Machine-learning estimates, not calculations

surrogate r2SCAN+rVV10 run on CuAlS2(110)/GaSb(110) finished: work of separation W_sep = 0.45 J/m^2
surrogate r2SCAN+rVV10 run on MnPt(101)/Lu2Si2O7(110) (remark: this method failed a lab check: work of separation) finished: work of separation W_sep = 1.03 J/m^2
surrogate r2SCAN+rVV10 run on Fddd TiSi2(111) on R-3m Ba3Nb2O8(01-12) (remark: this method failed a lab check: work of separation) finished: work of separation W_sep = 0.76 J/m^2
surrogate r2SCAN+rVV10 run on CuGaS2(110)/ZnTe(110) finished: work of separation W_sep = 0.22 J/m^2
surrogate r2SCAN+rVV10 run on Sc2O2S(0001)/TiO2(100) (P42/mnm) finished: work of separation W_sep = 1.12 J/m^2
surrogate r2SCAN+rVV10 run on R3m NiS(11-20) on Fddd Sc2Se3(001) (remark: this method failed a lab check: work of separation) finished: work of separation W_sep = 1.03 J/m^2
surrogate r2SCAN+rVV10 run on K(100)/Mo(111) finished: work of separation W_sep = 1.09 J/m^2
surrogate r2SCAN+rVV10 run on Hf3Al3C5(0001)/ThRh3(100) finished: work of separation W_sep = 4.79 J/m^2
surrogate r2SCAN+rVV10 run on P-4m2 CdZnTe2(112) [zincblende (110)] on I-42d CuAlTe2(001) finished: work of separation W_sep = 0.42 J/m^2
surrogate r2SCAN+rVV10 run on TiSi(210)/tetragonal ZrO2(001) (remark: this method failed a lab check: work of separation) finished: work of separation W_sep = 1.85 J/m^2
surrogate r2SCAN+rVV10 run on Pm-3m Fe4N(111) on Pm-3m SrTiO3(100) (remark: this method failed a lab check: work of separation) finished: work of separation W_sep = 2.05 J/m^2
surrogate r2SCAN+rVV10 run on Im-3m W(110) on Pa-3 RuTe2(110) (remark: this method failed a lab check: work of separation) finished: work of separation W_sep = 3.12 J/m^2